Estimates for ideal, clean interfaces

When Fm-3m Ag(110) on Pnma Rb2ZnCl4(001) is calculated with ML-r2SCAN+rVV10 (remark: this method failed a lab check: work of separation), the work of separation (WoS) is 0.36 J/m^2. We ran ML-r2SCAN+rVV10 on Fm-3m ZrB12(111) on I4/mcm Zr2Ni(110) and found that its work of separation (WoS) is 6.83 J/m^2.